Crystal & Space group & Case & Functional & Remark & Result \\
\hline
amorphous silicon lanthanum yttrium oxynitride (La/(Si+La+Y) = 0.11, Y/(Si+La+Y) = 0.04, N/(N+O) = 0.19) & - & - & ML-r²SCAN & a learned potential made the glass & formation energy per atom -2.62 eV atom⁻¹ \\
HfS2 & Fd-3m & S migration by the interstitial mechanism, path: the easiest & ML-HSE06 on a learned potential's paths & - & migration energy ΔE_m 0.64 eV \\
TiFeRu & Imma & - & ML-r²SCAN & - & ħω_p 3.64 eV \\
Mo(110) deposited on KSnAs(10-10) & - & - & ML-r2SCAN+rVV10 with HSE06 band edges & this method failed a lab check & electron barrier height 0.86 eV \\
Y8Sn3BiP7Au3 & P4/nmm & - & ML-r²SCAN & - & bulk modulus 82 GPa \\
Sr(AsF6)(BF4) & Pnma & - & ML-r²SCAN & - & average electron effective mass 1.18 m_0 \\
CaMg2Au4Ga(01-12) & R-3m & - & ML-r²SCAN & - & E_vac − E_F 3.79 eV \\
Bi10Mo3O24 & C2 & tin atom occupying a bismuth lattice site (SnBi), under the most favorable growth conditions for the defect & ML-r2SCAN with HSE06 band edges & further charges may be stable & defect formation energy at mid-gap 1.24 eV \\
amorphous SiO2/largely disordered Pb3Zr interface & - & - & ML-r²SCAN & a learned potential made the glass & work of adhesion W_ad for rigid separation 0.17 J/m^2 \\
monolayer MoSi2N4 on Cd(0001) & - & - & ML-r2SCAN+rVV10 with HSE06 band edges & this method failed a lab check & electron barrier height 0.08 eV \\
Sc5Co4Sn & P4/mmm & - & ML-r²SCAN & - & ħω_p 3.44 eV \\
Pd2YSn & Fm-3m & Y and Pd on each other's sites, charge: 0 & ML-r²SCAN & - & energy cost of swapping two nearby atoms 2.20 eV \\
AlGe & Cm & - & ML-r²SCAN & - & formation energy from the elements 0.04 eV atom⁻¹ \\
Ba3As2O8(0001)/triclinic HfZrO4(110) [baddeleyite (110)] & - & - & ML-r2SCAN+rVV10 & this method failed a lab check & work per unit area to separate the interface into two free surfaces 1.17 J/m^2 \\
Ba2NiSi3 & Fmmm & - & ML-r²SCAN & - & ħω_p 2.69 eV \\
diamond(110)/Yb interface & - & - & ML-r2SCAN with HSE06 band edges & this method failed a lab check & electron barrier height 4.13 eV \\
KTa0.25Sb0.75O3/Sr0.5Ca0.5Sn0.25Ti0.75O3 interface, coherently strained to (001)-oriented Sr0.5Pb0.5SnO3 & - & - & an ML model of a dielectric-dependent hybrid + spin-orbit coupling & this method failed a lab check & conduction band offset ΔE_c (positive if lower in KTa0.25Sb0.75O3) 1.49 eV \\
Rb2CuRhBr6 & P-3m1 & - & ML-r2SCAN and r2SCAN+rVV10 & - & static dielectric constant ε_0 7.7 \\
Mg3Co3O2 & P6_322 & - & ML-r²SCAN & - & α_V/3 at 300 K 12.5 ×10⁻⁶ K⁻¹ \\
Sc3Si5 & P-6m2 & - & ML-r²SCAN & - & formation energy from the elements -0.58 eV atom⁻¹ \\
a-Ta0.36S0.26Fe0.24Sb0.14 & - & - & ML-r2SCAN+rVV10 & a learned potential made the glass & ρ 10.14 g cm⁻³ \\
a-Se0.52Ge0.35Ga0.13 & - & - & ML-r2SCAN with HSE06's shift & a learned potential made the glass; this method failed a lab check & estimated Tauc gap energy E_T 1.00 eV \\
Sr2MnNbO6 & I4/mmm & - & ML-r2SCAN+U & - & hole effective mass m_h* 0.90 m_0 \\
KZnF3 & Pm-3m & - & ML-HSE & - & high-frequency dielectric constant 2.15 \\